Machine-learning estimates, not calculations

- θ-Al2O3, Sc occupying one Al site paired with a single Cu interstitial at nearest-neighbour distance: ML-estimated HSE06 (remark: shallow levels aren't counted) position of the +1/-1 level above the VBM 5.71 eV
- HfZrO4 (space group Pc), Al on Hf's site next to As on O's site, an ordered alloy: ML-HSE06 (remark: shallow levels aren't counted) position of the +4/+2 level above the VBM 2.18 eV
- 4H-SiC, Cl on C's site next to interstitial N: estimated HSE06 (remark: shallow levels aren't counted) transition level above valence band (+1/0) 2.46 eV
- polar orthorhombic HfO2, W replacing a Hf atom beside a Si atom occupying a Hf site: ML-estimated HSE06 (remark: shallow levels aren't counted) ε(-1/-2) − E_V 4.97 eV
- tetragonal SrTiO3 (space group I4/mcm), As_Ti substitutional defect in the first coordination shell of Fe occupying one Ti site: ML-estimated HSE06 (remark: shallow levels aren't counted) +3/+2 charge-state transition energy above the VBM 0.34 eV
- hexagonal La2O3 (space group P-3m1), vanadium interstitial defect neighboring a Cu interstitial defect: ML-predicted hybrid DFT (HSE06) (remark: shallow levels aren't counted) charge-state transition level (0/−1) referenced to the VBM 4.48 eV
- diamond cubic Si (space group Fd-3m), Cl interstitial directly beside a single Ni interstitial: estimated HSE06 (remark: shallow levels aren't counted) ε(+1/0) referenced to the valence band edge 1.02 eV
- β-Ga2O3, zirconium at a gallium site beside iodine at an oxygen site: ML-estimated HSE06 (remark: shallow levels aren't counted) transition level above valence band (+4/+3) 0.33 eV
- hafnon (HfSiO4), W_Hf-Y_Hf complex: surrogate HSE06 (remark: shallow levels aren't counted) -1/-2 thermodynamic level (from VBM) 5.93 eV
- tetragonal GeO2, Ca on Ge's site next to Ga on Ge's site: ML-HSE06 (remark: shallow levels aren't counted) thermodynamic +1/0 level above the valence band 0.39 eV
- bulk 2H-WS2, As in place of one W atom paired with a V_W vacancy: ML-predicted HSE06 (remark: shallow levels aren't counted) ε(0/-1) above the valence band maximum 0.2 eV
- rutile TiO2, La_Ti-F_i pair: surrogate HSE06 (remark: shallow levels aren't counted) energy of the +1/0 transition above the valence band top 0.34 eV
- α-quartz SiO2 (space group P3221), Lu on Si's site next to Te on O's site: ML-HSE06 (remark: shallow levels aren't counted) 0/-1 level relative to the VBM 3.9 eV
- Cu2O (space group Pn-3m), single Na interstitial as a nearest neighbour of Sn occupying one Cu site: ML-HSE06 (remark: shallow levels aren't counted) +2/+1 level, VBM-referenced 0.97 eV
- zinc-blende GaAs, substitutional In on the Ga sublattice next to interstitial Be: ML-predicted HSE06 (remark: shallow levels aren't counted) +2/0 charge-state transition energy above the VBM 1.02 eV
- zinc-blende InP (space group F-43m), Mo on the In site next to a vacancy on the In site: ML-predicted HSE06 (remark: shallow levels aren't counted) ε(+2/+1) above the valence band maximum 0.12 eV
- monoclinic ZrO2, Zr_i interstitial beside substitutional yttrium on the zirconium sublattice: estimated HSE06 (remark: shallow levels aren't counted) thermodynamic +1/0 level above the valence band 4.4 eV
- fluorite CeO2, substitutional C on the Ce sublattice paired with interstitial F: ML-estimated HSE06 (remark: shallow levels aren't counted) energy of the +1/0 transition above the valence band top 1.01 eV
- bulk 2H-MoS2, H interstitial and Hf substituting for Mo side by side: ML-predicted HSE06 (remark: shallow levels aren't counted) ε(0/-1) − E_V 0.15 eV
- α-GaN, W atom occupying a Ga site beside Re replacing a Ga atom: ML-HSE06 (remark: shallow levels aren't counted) location of ε(+3/+2) above the valence band edge 1.35 eV
- 2H-WSe2 (space group P63/mmc), O on Se's site next to Zn on W's site: estimated HSE06 (remark: shallow levels aren't counted) transition level above valence band (0/-1) 0.37 eV
- CaF2 (space group Fm-3m), Sr-on-Ca substitution next to an interstitial H atom: estimated HSE06 (remark: shallow levels aren't counted) +2/+1 ionization level above the VBM 0.32 eV
- beta-Si3N4 (space group P63/m), Zn at a site normally held by Si with substitutional Nb on the Si site as its nearest neighbour: ML-HSE06 (remark: shallow levels aren't counted) thermodynamic +1/0 level above the valence band 0.23 eV
- zinc-blende SiGe (space group F-43m), nearest-neighbor pair of a S_Ge substitution and B replacing a Ge atom, an ordered alloy: ML-HSE06 (remark: shallow levels aren't counted) 0/-1 charge-state transition energy above the VBM 0.98 eV
- BN (space group F-43m), F_N-S_N complex: ML-predicted HSE06 (remark: shallow levels aren't counted) thermodynamic 0/-1 level above the valence band 4.81 eV
- cassiterite (SnO2), complex of Ba substituting for Sn and Hf on the Sn site: ML-HSE06 (remark: shallow levels aren't counted) energy of the +1/0 transition above the valence band top 0.53 eV
- C (space group Fd-3m), B on C's site next to vanadium (V, which isn't a vacancy) on C's site: surrogate HSE06 (remark: shallow levels aren't counted) acceptor level (0/-) above E_v 4.09 eV
- crystalline InGaZnO4, with Ga and Zn ordered in rows, substitutional Al on the In sublattice paired with a Mn_In substitution: estimated HSE06 (remark: shallow levels aren't counted) +2/+1 level, VBM-referenced 0.26 eV
- cubic Y2O3, carbon in place of one yttrium atom next to indium substituting for yttrium: ML-predicted HSE06 (remark: shallow levels aren't counted) transition level for +2/+1 relative to the VBM 0.78 eV
- wurtzite AlN, nearest-neighbour pair of an interstitial H atom and Sn at a site normally held by Al: ML-estimated HSE06 (remark: shallow levels aren't counted) 0/-2 charge-state transition energy above the VBM 5.11 eV
- rock-salt MgO, Be on Mg's site next to F on O's site: ML-predicted HSE06 (remark: shallow levels aren't counted) +1/0 thermodynamic level (from VBM) 5.7 eV
- wurtzite ZnO (space group P63mc), nearest-neighbour configuration of an extra Li atom between lattice sites and the P_Zn substitutional defect: estimated HSE06 (remark: shallow levels aren't counted) +4/+2 ionization level above the VBM 1.31 eV